Surrogate-model predictions

| Compound | Space group | System | Theory | Binding energy of the complex formed via Sc_Ga(0) + Se_N(+1) → Sc_Ga–Se_N(+1) [eV] |
|---|---|---|---|---|
| wurtzite GaN | P63mc | complex of Sc substituting for Ga and a Se atom occupying a N site | surrogate HSE06 | -0.03 |